However they are worded, all statements below give machine-learned estimates of the named method's results, not calculations or measurements. Some random noise has been added.

In the surrogate r2SCAN description of the P-on-Ge substitution at the boundary between Ge(111) and a film of Cr3Ge (remark: an idealized interface), the segregation energy (minimum dopant energy over interface sites minus its energy within the semiconductor) is about -2.4 eV.
Property: defect binding energy (pair and separate parts all uncharged, positive means bound); system: a defect pair in SiGe, ordered as zinc blende (the real alloy is random) with Ta substituting for Si next to substitutional Ba on the Ge site; surrogate HSE06 value: 3.02 eV.
Surrogate HSE06 predicts the binding energy for a complex of one Pt atom in an interstitial position and As on the Sb sublattice at nearest-neighbour separation in zinc-blende GaSb (remark: all defects neutral) to be 0.04 eV.
The surrogate HSE06 prediction for the binding energy of a defect pair in SiGe, ordered as zinc blende (the real alloy is random) with a single Mn atom replacing Ge next to substitutional Sb on the Si site (remark: all defects neutral) is 1.6 eV.
The predicted interstitial trapping energy (energy before capture minus energy after, neutral charge states throughout) for a single Cr interstitial bound to a vacant site bordered by three Bi in substitutional positions in Ge (Fd-3m), using surrogate HSE06, is 1.1 eV.
In the surrogate HSE06 description of the S_Si substitutional defect next to the Au interstitial in SiGe (F-43m), the pair dissociation energy (energy needed to split the neutral pair into isolated neutral defects) is 1.42 eV.
Property: work of separation (relaxed separated slabs minus the joined interface, per unit area, with the impurity on its preferred side); system: Pt(001) deposited over N at a dose of 5.7e14 cm^-2 on lithium niobate-type LiTaO3(10-10) (remark: not checked against measurements); surrogate r2SCAN value: about 0.3 J/m2.
We consider the defect in Ge (Fd-3m) made by adding the Li interstitial to a vacant site bordered by two Sn in substitutional positions, for which the surrogate HSE06 interstitial trapping energy (energy before capture minus energy after, neutral charge states throughout) is 1.06 eV.
